Machine-learning estimates, not calculations

ML-estimated r²SCAN+rVV10 run on FeSi-type PdGa(100)/cubic PbS(100) (remark: this method failed a lab check: work of separation) finished: work of separation = 0.9 J/m²
ML-estimated r²SCAN+rVV10 run on tetragonal TiSb2(112)/body-centered cubic Nb(110) finished: work of separation = 3.12 J/m²
ML-estimated r²SCAN+rVV10 run on orthorhombic Nb2B3(010)/orthorhombic Ag3Sn(001) finished: work of separation = 3.03 J/m²
ML-estimated r²SCAN+rVV10 run on cubic Yb(111)/trigonal Pd3P2S8(0001) (remark: this method failed a lab check: work of separation) finished: work of separation = 1.1 J/m²
ML-estimated r²SCAN+rVV10 run on orthorhombic Nb2B3(010)/tetragonal Rb2CaH4(001) (remark: this method failed a lab check: work of separation) finished: work of separation = 0.55 J/m²
ML-estimated r²SCAN+rVV10 run on cubic Ir(100)/tetragonal Zr3Ge(100) finished: work of separation = 5.64 J/m²
ML-estimated r²SCAN+rVV10 run on tetragonal Ni3P(100)/cubic Nb3Ge(110) finished: work of separation = 4.7 J/m²
ML-estimated r²SCAN+rVV10 run on loellingite FeAs2(010)/antifluorite K2Te(111) finished: work of separation = 0.33 J/m²
ML-estimated r²SCAN+rVV10 run on Pm-3n W(100) on P42/nmc HfO2(001) (remark: this method failed a lab check: work of separation) finished: work of separation = 2.81 J/m²
ML-estimated r²SCAN+rVV10 run on α-V3S(110)/NaCl-type TbAs(100) finished: work of separation = 1.88 J/m²
ML-estimated r²SCAN+rVV10 run on monoclinic CoGe(100)/orthorhombic CoGe2(111) finished: work of separation = 2.44 J/m²
ML-estimated r²SCAN+rVV10 run on orthorhombic PtGeSe(100)/pyrite-type PtAs2(100) finished: work of separation = 2.14 J/m²